Machine-learning estimates for materials that may not exist (not calculations).

crystal  symmetry  system  functional  remark  transition level ε(1+/0) measured from the VBM [eV]
TlAuF4  C2/c  gold-on-thallium antisite (Au_Tl)  ML-r2SCAN with HSE06 band edges  further charges may be stable  0.89
AuAlTe2  I-42d  tellurium self-interstitial (Te_i)  ML-DD-RSH-CAM  further charges may be stable  0.37
SrAg2S2  P-3m1  ruthenium on the silver site (Ru_Ag)  ML-HSE06  further charges may be stable  1.23
MgZn3S4  P-43m  Ni on Mg's site  ML-r2SCAN with HSE06 band edges  further charges may be stable  0.54
Ba3MgNb2O9  P-3m1  chlorine on the oxygen site (Cl_O)  ML-HSE06  further charges may be stable  3.89
AgGaP2Se6  P-31c  oxygen on the selenium site (O_Se)  ML-r2SCAN+rVV10 with HSE06 band edges  further charges may be stable  0.15
AgGaO2  R-3m  hydrogen in an interstitial position (H_i)  ML-HSE06  further charges may be stable  2.01
Mg4ZnS5  R3m  Er on Zn's site  ML-HSE06  further charges may be stable; 4f levels left out  3.74